Approximate values from a learned model for possibly hypothetical materials (not calculations).

Compound; Symmetry; Functional; Im ε_inter at ħω = 3 eV
MgGa2P2; I4/mmm; ML-DFT (r2SCAN); 15.3
Ir3Zn; No. 221; ML-DFT (r2SCAN); 13.5
Mg3Zn2Pd; No. 123; ML-DFT (r2SCAN); 5.53
Mg3Co2Ru; No. 164; ML-DFT (r2SCAN); 10.9
ScCoIr2B; No. 123; ML-DFT (r2SCAN); 20.2
La2LiAgBa; No. 129; ML-DFT (r2SCAN); 5.57
Sc2TiN3; No. 139; ML-DFT (r2SCAN); 6.87
Mg2Ag2Zn; C2/m; ML-DFT (r2SCAN); 7.57
YCuP; P-6m2; ML-DFT (r2SCAN); 9.8
La4Rh2Ir5; P2/m; ML-DFT (r2SCAN); 17.0
ZnCuAl; P4/nmm; ML-DFT (r2SCAN); 15.1
La3RuPt2Te3; P-62m; ML-DFT (r2SCAN); 13.8